Estimates, from a fitted model

# ML-estimated average atomic volume [Å³]; ML-estimated thermal conductivity [W/(cm K)]; ML-estimated Debye temperature [K]; ML-estimated coefficient of thermal expansion [10⁻⁶ K⁻¹]
Co3HgBr8, 27 0.011 130 25.0
SrGa3HN4, 12.3 0.038 450 8.9
YbNd4BrN2O4, 17.2 0.032 320 10.0
InNi3Bi2, 18.3 0.19 220 14.4
Ho0.41Y0.59H3, 9.6 0.047 470 13.0
HfSnGe, 20 0.19 300 12.1
Ba3Lu2Mg5O11, 13.8 0.023 420 11.5
Ba5AlRh2O11, 15.7 0.013 320 12.5
Rb3LuAs2O8, 17.0 0.018 300 20.8
KSm2Ag3Se5, 25 0.0067 200 15.8
LiMgPH2O5, 9.6 0.021 550 15.2
TaLiWO6, 11.3 0.037 440 9.3
Cr2Si2IrN, 11.9 0.062 460 8.7
C8H9IAsSe, 13.5 0.021 190 28.5
Pb5Se2I6, 36 0.0037 120 26.3
BaTiV4Cu4O17, 12.8 0.016 410 7.9
Ce2MoSbC6, 14.8 0.046 340 9.8
Sr2ErWS6, 23 0.009 270 11.8
CaAlZn, 22 0.32 360 18.0
Yb4Al23Sn6, 21 0.24 290 16.3
Cs3Ta2Br9, 34 0.0056 110 32.9
MoS0.5Se1.5, 19.5 0.25 270 8.9
Rb2PbSe2O8, 16.4 0.009 240 26.0
Al2PtF8, 11.7 0.036 410 15.9